Properties predicted by machine learning for known or invented materials.

[ML-hybrid DFT (HSE06)] orthorhombic LiLaTiO4 (Pnma, orthorhombic): electronic contribution to the dielectric constant = 3.66
[ML-r2SCAN+U and HSE06] rhombohedral ZnAuTi(PO4)3 (R3c, rhombohedral): electronic contribution to the dielectric constant = 3.52
[ML-DFT (r2SCAN)] monoclinic Ag2In2Te3Se (C2, monoclinic): clamped-ion permittivity ε∞ computed with the r2SCAN functional = 9.6
[ML-hybrid DFT (HSE06)] monoclinic Ca5Bi2Se2 (P21/m, monoclinic): electronic contribution to the dielectric constant = 7.77
[ML-DFT (r2SCAN)] orthorhombic Rb3TlSb4F24 (I222, orthorhombic): clamped-ion permittivity ε∞ computed with the r2SCAN functional = 2.03
[ML-hybrid DFT (HSE06)] orthorhombic CaY2S4 (Imma, orthorhombic): electronic contribution to the dielectric constant = 4.98
[ML-hybrid DFT (HSE06)] monoclinic Rb3AlGe2O7 (C2/c, monoclinic): electronic contribution to the dielectric constant = 2.52
[ML-DFT (r2SCAN)] tetragonal Na2B4O7 (I41cd, tetragonal): electronic contribution to the dielectric constant = 2.38
[ML-hybrid DFT (HSE06)] monoclinic BeZnSe2 (Cm, monoclinic): electronic contribution to the dielectric constant = 5.79
[ML-r2SCAN and r2SCAN+rVV10] Si2OS3 (Cm): electronic contribution to the dielectric constant = 3.49
[ML-hybrid DFT (HSE06)] orthorhombic AgNiFeTiO5 (Pmn21, orthorhombic): electronic contribution to the dielectric constant = 5.31
[ML-r2SCAN+U and HSE06] monoclinic FeP3O6 (C2/m, monoclinic): electronic contribution to the dielectric constant = 3.22
[ML-DFT (r2SCAN)] triclinic Li2TiSi3O9 (P1, triclinic): clamped-ion permittivity ε∞ computed with the r2SCAN functional = 2.94
[ML-DFT (r2SCAN)] triclinic CsRbBa2HfSnTe6 (P-1, triclinic): clamped-ion permittivity ε∞ computed with the r2SCAN functional = 6.72
[ML-DFT (r2SCAN)] orthorhombic Ag(C5H5Se)(SCSe) (P212121, orthorhombic): clamped-ion permittivity ε∞ computed with the r2SCAN functional = 3.96
[ML-hybrid DFT (HSE06)] trigonal LuAgTe2 (P3m1, trigonal): electronic contribution to the dielectric constant = 8.2